ML-r²SCAN gives orthorhombic BaYSn3 (space group Cmcm, No. 63) a spectral width of the hyperbolic regime of 0.000 eV.
ML-r²SCAN+rVV10 gives triclinic C18H33N3O5 (space group P1, No. 1) a predicted change in the smallest direct energy gap per unit volumetric strain of -0.45 eV.
ML-r²SCAN predicts that CaMg2Ga2N4 (space group Cm) has a phonon free energy at 200 K of 60.7 meV atom⁻¹.
ML-r²SCAN+U gives tetragonal Cu2SeO4 (space group I-4, No. 82) a total magnetic moment per atom of 0.010 μB/atom.
ML-r²SCAN+rVV10 predicts that the cubic GaSb (110)/hexagonal WS2 (0001) interface has a d_min (film–substrate) of 3.49 angstrom.
ML-r²SCAN gives W3Sn (space group Pm-3m) an ε2 at 3 eV excluding the intraband (Drude) term of 23.3.
ML-r²SCAN predicts that Zr5Rh3Te (space group P42/m) has a total magnetic moment per atom of 0.000 μB/atom.
ML-r²SCAN+U predicts that rhombohedral Ba3FeRhO6 (space group R-3c, No. 167) (T = 300 K) has a thermal-conductivity-weighted median phonon group velocity of 2.73 km s⁻¹.